Within ML-DFT (r2SCAN), the sodium tantalum oxide NaTa3O8 in C2/c is found to have a directionally averaged lattice thermal conductivity κl at room temperature for a monoisotopic composition (Peierls–Boltzmann equation, r2SCAN) of 4 W m⁻¹ K⁻¹.

Within ML-r2SCAN+rVV10, amorphous TeSiAlOx (Te:Si:Al = 83:16:1) (remark: a learned potential made the glass) is found to have a volumetric mass density of 5.2 g/cm^3.

SbFeGeO6 in P4_2nm was studied in ML-DFT (r2SCAN) (remark: without LO-TO splitting), where its top zone-centre optical mode equals 795 1/cm.

Within ML-DFT (r2SCAN), YSi2Ru3 in Pnma is found to have an enthalpy of formation of -0.7 eV atom⁻¹.